- junction between ZnTe and In0.5625Al0.3125Ga0.125P grown on InP(001): ML-HSE06 with spin–orbit coupling (remark: this method failed a lab check) hole barrier from the first layer into the second 0.57 eV
- cubic GaAs (110) covered by rhombohedral Cs2O (0001), lattice match 2: ML-r2SCAN+rVV10 (remark: this method failed a lab check) work of separation 0.35 J/m²